At the ML-r2SCAN+U level, BeMnO2 [Pna21] shows a valence-band hole effective mass of 5.1 m₀.